1. β-AlIn0.5Ga0.5O3/β-Al1.5In0.5O3 on β-Ga2O3(001): an ML model of a dielectric-dependent hybrid with spin–orbit coupling (remark: this method failed a lab check) valence band offset ΔEv (positive if lower in the second layer) 0.29 eV
2. monoclinic Ti3Cr2O12 (space group C2/c): ML-r2SCAN+rVV10 shear modulus G 43.3 GPa